Within ML-r2SCAN meta-GGA, Ba₃Si₄ (space group Cmcm) is found to have a ρλ of 37.4 ×10⁻¹⁶ Ω m². Within ML-r2SCAN meta-GGA, RhSnTe (space group Pbca) (300 K) is found to have a lattice thermal conductivity at a crystallite size of 100 nm of 5.4 W m⁻¹ K⁻¹. Within ML-r2SCAN meta-GGA, Rh₂IrPd (space group R-3m) is found to have a minimum plasma energy ħω_p of 6.42 eV. Pd2Mg3Co2 (space group Cmmm) was studied in ML-r2SCAN meta-GGA, where its C11 equals 160 GPa.